crystal	space group	functional	Eg^dir − Eg (DD-r2SCANH) [eV]
Al₂Si₃N₆	R-3c	ML-DD-r²SCANH	0.02
ULi₂O₄	Pnma	ML-DD-r²SCANH with spin-orbit coupling	0.02
Cs₅AsO₄F₂	Amm2	ML-DD-r²SCANH with spin-orbit coupling	0.02
AgLuSe₂	P2₁2₁2₁	ML-DD-r²SCANH with spin-orbit coupling	0.13
Sr2LiScPdF11	P-1	ML-DD-r²SCANH	0.00
PtTi3O8	P2	ML-DD-r²SCANH with spin-orbit coupling	0.05
TeTi₃O₈	P2	ML-DD-r²SCANH with spin-orbit coupling	0.11
Cu₄B₄TeSe₇	P1	ML-DD-r²SCANH with spin-orbit coupling	0.02
Nb₂O₅	I-4	ML-DD-r²SCANH with spin-orbit coupling	0.24
AuZn₂F₅	Cmcm	ML-DD-r²SCANH with spin-orbit coupling	0.10
CaBaSi₄O₁₀	P4/ncc	ML-DD-r²SCANH with spin-orbit coupling	0.01
Ca₂Li₂Ge₅O₁₃	P-1	ML-DD-r²SCANH with spin-orbit coupling	0.01